Estimates from a network trained on simulations for real and hypothetical materials (not first-principles results):

[ML-r2SCAN] monoclinic Y-Th-Ru compound Y₂ThRu₂ (No. 15): interband ε2 at 1 eV = 33